Values estimated by a neural network

interface of β-Al$_{0.5}$Ga$_{1.5}$O$_{3}$ with β-Al$_{0.25}$In$_{0.25}$Ga$_{1.5}$O$_{3}$, coherently strained to (001)-oriented β-Al$_{1.5}$In$_{0.25}$Ga$_{0.25}$O$_{3}$ / an ML model of a dielectric-dependent hybrid with spin–orbit coupling (remark: this method failed a lab check) / hole barrier from the first layer into the second: -0.04 eV
Cu$_{5}$ScO$_{4}$ (P2$_{1}$/c), (100) face / an ML model of the study of adsorption in HSE06+D4 (starting from r2SCAN+rVV10's structures) / adsorption energy of H by HSE06+D4: 0.27 eV